# ML estimates for materials that may not exist

Compound	Space group	Case	Theory	Remark	Result
Ca2Lu3N4	R-3m	-	ML-DFT (PBEsol)	-	bulk modulus 82 GPa
monolayer WS2 on TiN(100)	-	-	ML-r²SCAN+rVV10	-	unrelaxed work of separation 0.7 J/m²
KLaTe2	R-3m	terbium substituting for lanthanum	ML-r²SCAN+rVV10 with HSE06 band edges	further charges may be stable; 4f levels left out	transition level above valence band (0/-1) 2.5 eV
LaTa2Rh3	P6/mmm	-	ML-r2SCAN meta-GGA	-	plasma energy in r2SCAN 4.5 eV
CsKCr4Pd2O16	P-3	temperature: 300	ML-r2SCAN meta-GGA	-	mean lattice thermal conductivity with one isotope of each element at 300 K by the Boltzmann equation in r2SCAN 1.4 W/(m K)
Cs3NbBr8	P63mc	(11-20) surface	ML-r²SCAN+rVV10	-	surface energy 0.2 J/m²
CuAu(101) on B-terminated MoB2(0001) (rhombohedral MoB2 structure)	-	-	ML-r²SCAN+rVV10	this method failed a lab check	work of separation 2.7 J/m²
Tl2ZrO3	Cmc2_1	-	ML-r2SCAN meta-GGA	-	electronic permittivity by r2SCAN 5.0
C21H17ClFN3O2 (101)	P1	from the bulk band edges	ML-HSE06 hybrid DFT	-	ionization potential 6.3 eV
Zr2SnPd3O12	Pbcn	-	ML-r2SCAN meta-GGA	-	bulk modulus 209 GPa
β-(AlxGa1−x)2O3 (x = 0.25)/β-Al0.75In0.5Ga0.75O3 heterostructure on β-Al1.5Ga0.5O3(−201)	-	-	an ML model of a dielectric-dependent hybrid+SOC	this method failed a lab check	electron barrier from the first layer into the second -0.3 eV
a-SiO2 with a Ti3Hf metal gate	-	-	ML-r2SCAN meta-GGA	a learned potential made the glass	unrelaxed work of separation 3.5 J/m²
In2Ti4O11 (110)	C2/c	from the bulk band edges	ML-r2SCAN meta-GGA	-	ionization potential 7.5 eV
Zr(0001) on InSe(0001) [P6_3/mmc]	-	-	ML-r²SCAN+rVV10 with HSE06 band edges	this method failed a lab check	electron barrier 0.7 eV
a-S65Te35	-	-	ML-r2SCAN meta-GGA	a learned potential made the glass	static dielectric constant 15
Sr2PdAlO6 (110)	I4/m	-	ML-r2SCAN meta-GGA	-	surface energy 1.2 J/m²
La4PtTe2S (100)	P2/m	-	ML-r²SCAN+rVV10	-	work function 3.9 eV
Sc2O3 (scandium sesquioxide)	Ccce	hydrogen at an interstitial site	an ML model of the study of a defect (r²SCAN, against HSE06's band edges)	further charges may be stable	defect's formation energy in mid-gap, under the growth that favours it 0.6 eV
amorphous Si73Zr27 oxide	-	-	ML-r²SCAN with HSE06's shift	a learned potential made the glass; this method failed a lab check	predicted Tauc gap 5.9 eV
MgFe31Si8Ga12	Pm	(001) surface	ML-RPBE	-	adsorption energy of NH by RPBE -0.3 eV
RbBi3O5	Pnma	-	ML-HSE06 hybrid DFT	-	predicted band gap 3.5 eV
a-ZrO2 with an YPb metal gate, with 7 interfacial O atoms per nm²	-	-	ML-r2SCAN meta-GGA	a learned potential made the glass; this method failed a lab check	effective work function 3.7 eV
largely disordered Sc3Pt on amorphous ZrO2	-	-	ML-r2SCAN meta-GGA	a learned potential made the glass; this method failed a lab check	effective work function 3.5 eV
In2AgO2	I4/mmm	-	ML-r2SCAN meta-GGA	-	plasma frequency 4.2 eV
NaNdFeWO6	P2_1	nitrogen substituting for oxygen, growth conditions most conducive to defect formation	ML-r²SCAN with HSE06 band edges	further charges may be stable	formation energy with Fermi level in mid gap 1.5 eV
Li2HgSnSe3S (010)	Cm	-	ML-r²SCAN+rVV10	-	surface energy 0.5 J/m²
a-Hf0.61P0.39O2.195	-	-	ML-r2SCAN meta-GGA	a learned potential made the glass	static dielectric constant 11
CdGa2Te4 (cadmium gallium telluride)	P3	-	ML-r2SCAN meta-GGA	-	shear modulus 17 GPa
Ca3Rh4Ga2	C2/m	-	ML-r2SCAN meta-GGA	-	plasma frequency 3.2 eV
AuCoGe2	Fm-3m	-	ML-r2SCAN meta-GGA	-	shear modulus 20 GPa
a-Si0.6B0.2La0.2	-	-	ML-r2SCAN meta-GGA	a learned potential made the glass	density 4.8 g/cm³
Ga2Fe6Si3Ni4Sn (110)	F-43m	-	ML-RPBE	-	adsorption energy of N by RPBE -0.4 eV